Machine-learning estimates for real and hypothetical materials.

ML-r2SCAN+U run on FeCrTi(PO4)3 in R3c finished: zero point energy = 93 meV/atom
ML-r2SCAN with HSE06 band edges run on Ge (111) with a Mg2La overlayer (remark: this method failed a lab check) finished: hole barrier = 0.21 eV
ML-r2SCAN run on YSc3(BO3)4 in P-1 finished: highest phonon frequency = 1432 cm-1
ML-r2SCAN run on intermetallic Sr2PdIr4Ga3 in P-4m2 finished: plasmonic quality −ε1/ε2 at 633 nm = 0.12
ML-r2SCAN run on intermetallic Al8Zn3Ga2 in Cmmm finished: reflectance (633 nm) = 71.8 %
ML-r2SCAN run on intermetallic YAgZn3 in Cmcm finished: Debye temperature = 221 K
ML-r2SCAN run on La2C2N in C2/c finished: permittivity at 633 nm (ε2) = 5.7
ML-r2SCAN+U shifted to the HSE06 gap run on Na2NiTiO4 (sodium nickel titanium oxide) in C2/c finished: direct absorption at 589 nm = 0.0 per μm
ML-r2SCAN run on NaScCr2O8 (sodium scandium chromium oxide) in P-3m1 finished: volume = 14.6 Å³ per atom
ML-r2SCAN run on Sr2VMg in P4/mmm finished: reflectance (550 nm) = 53.6 %
ML-r2SCAN+U run on Li6SiGe2Rh6O18 in P3m1 finished: magnetic moment = 0.000 μB per atom
ML-r2SCAN run on Nb2MnC in C2221 finished: magnetic moment = 0.001 μB per atom
ML-r2SCAN run on Hf6Zr4BiSb2S4 in Cmmm finished: interband ε2 (3 eV) = 12.3
ML-r2SCAN+rVV10 run on B-terminated ZrB2 (0001)/Bi (0001) interface (remark: this method failed a lab check) finished: work of adhesion (at most twice the metal's surface energy) = 0.61 J/m²
ML-r2SCAN+U run on GaIrO4 (gallium iridium oxide) in Cmmm finished: density = 8.72 g/cm³
ML-r2SCAN run on intermetallic Nb14MoAl in P-6m2 (remark: probably metallic, and in good metals electrons carry most of the heat) finished: minimum lattice thermal conductivity = 0.781 W/(m K)
ML-r2SCAN + SOC run on Ca3AlP3 (calcium aluminum phosphide) in P21/c finished: conduction spin splitting = 0.0 meV
ML-r2SCAN shifted to the HSE06 gap run on KCaPO4 in P21/m finished: Abbe number = 73
ML-r2SCAN run on Ti6AlSnGe (titanium aluminum tin germanide) in P-62m finished: reflectance (450 nm) = 46.2 %
ML-r2SCAN run on Nb3V9Au6C8 (niobium vanadium gold carbide) in P31m finished: Young's modulus = 225 GPa
ML-r2SCAN+rVV10 run on Bi2Ir2O7 (100) [Fd-3m]/Mo5Si3 (101) [I4/mcm] interface, fit 3 finished: contact potential = 0.23 eV
ML-r2SCAN run on intermetallic Ca2Au4Zn3Ga in P-4m2 finished: least unscreened plasma energy over polarisations = 4.08 eV
ML-HSE06 + SOC run on In0.4375Ga0.5625As0.9375P0.0625/In0.6875Al0.3125As0.5P0.5 heterojunction grown on AlAs(001) finished: predicted second layer's gap = 1.57 eV
ML-r2SCAN run on CaCoIrP2 (calcium cobalt iridium phosphide) in P-3m1 finished: interband ε2 (1.5 eV) = 17.1